Learned estimates of DFT results for materials that may not exist (not calculations)

With ML-DFT (r2SCAN), we obtain for Ba4Zn5Al (space group I4mm, tetragonal) a plasma frequency of 2.83 eV.
Calculations on WPd4 (space group R-3m) with ML-DFT (r2SCAN) yield a plasma frequency of 6.02 eV.
Calculations on Ca2In4Sn3 (space group C2/m, monoclinic) with ML-DFT (r2SCAN) yield a plasma frequency of 5.02 eV.
Calculations on Mg2Sn (space group P4/nmm, tetragonal) with ML-DFT (r2SCAN) yield a plasma frequency of 4.24 eV.
Calculations on TaNi9Sn2 (space group P4/mmm) with ML-DFT (r2SCAN) yield a plasma frequency of 2.06 eV.
Calculations on SrScPd2 (space group P4/mmm, tetragonal) with ML-DFT (r2SCAN) yield a plasma frequency of 5.07 eV.
With ML-DFT (r2SCAN), we obtain for Ta2C3Fe3 (space group Pmmm, orthorhombic) a plasma frequency of 2.88 eV.
Calculations on Ba3La5Zr3Ti5N16 (space group R3m, rhombohedral) with ML-DFT (r2SCAN) yield a plasma frequency of 2.44 eV.
Calculations on TaCd7Hg8Te8Se4S4 (space group P3, trigonal) with ML-r2SCAN+rVV10 yield a plasma frequency of 0.99 eV.
Calculations on PdCu4Ag4 (space group I4/mmm, tetragonal) with ML-DFT (r2SCAN) yield a plasma frequency of 7.30 eV.
With ML-DFT (r2SCAN), we obtain for Ni4Pt2ZnAl (space group R-3m, rhombohedral) a plasma frequency of 4.71 eV.
With ML-DFT (r2SCAN), we obtain for Tb3YGe2C (space group Immm, orthorhombic) a plasma frequency of 1.10 eV.
With ML-DFT (r2SCAN), we obtain for Au5Cu4In (space group P4/mmm, tetragonal) a plasma frequency of 7.66 eV.
Calculations on SrNiSi (space group P2_13, cubic) with ML-DFT (r2SCAN) yield a plasma frequency of 2.47 eV.
With ML-DFT (r2SCAN), we obtain for HfNi9Ge2 (space group P4/mmm, tetragonal) a plasma frequency of 2.01 eV.
Calculations on ZrTiMn (space group P6_3/mmc, hexagonal) with ML-DFT (r2SCAN) yield a plasma frequency of 2.78 eV.
Calculations on CaNbNi3SbAs2 (space group R3) with ML-DFT (r2SCAN) yield a plasma frequency of 1.09 eV.
Calculations on Zn6RhAl2 (space group P-62m, hexagonal) with ML-DFT (r2SCAN) yield a plasma frequency of 5.94 eV.
Calculations on Sr4AlGa (space group P4/mmm, tetragonal) with ML-r2SCAN+rVV10 yield a plasma frequency of 2.99 eV.
With ML-DFT (r2SCAN), we obtain for LaMgIn2Al (space group I-4m2, tetragonal) a plasma frequency of 3.55 eV.
Calculations on Sr2AuGa7 (space group P-4m2, tetragonal) with ML-DFT (r2SCAN) yield a plasma frequency of 4.77 eV.
Calculations on Ca6Hf12Ta2Al4Pt9Rh5 (space group P-4m2, tetragonal) with ML-DFT (r2SCAN) yield a plasma frequency of 2.26 eV.
With ML-DFT (r2SCAN), we obtain for Ta7Ti21MnIr28 (space group R-3m) a plasma frequency of 3.02 eV.
With ML-DFT (r2SCAN), we obtain for Hf5SiN4 (space group Imma, orthorhombic) a plasma frequency of 4.86 eV.
With ML-DFT (r2SCAN), we obtain for Lu2IrGe2 (space group C2/m, monoclinic) a plasma frequency of 2.99 eV.
With ML-DFT (r2SCAN), we obtain for CeCuYO (space group P4/nmm, tetragonal) a plasma frequency of 2.71 eV.
With ML-DFT (r2SCAN), we obtain for ZrFe6Sn6 (space group P6/mmm, hexagonal) a plasma frequency of 1.89 eV.
Calculations on Ag6BiTe19Pt3Au2 (space group I4/mmm, tetragonal) with ML-r2SCAN+rVV10 yield a plasma frequency of 3.10 eV.
Calculations on Al2HgCd2 (space group I4/mmm, tetragonal) with ML-r2SCAN+rVV10, from the Fermi surface yield a mean plasma frequency of 8.00 eV.
Calculations on GeCa4Au5 (space group P4/mmm, tetragonal) with ML-DFT (r2SCAN) yield a plasma frequency of 5.17 eV.
With ML-DFT (r2SCAN), we obtain for Sc3SiC (space group Cmcm, orthorhombic) a plasma frequency of 2.80 eV.
Calculations on TiMn2As4 (space group C2/m) with ML-DFT (r2SCAN) yield a plasma frequency of 3.13 eV.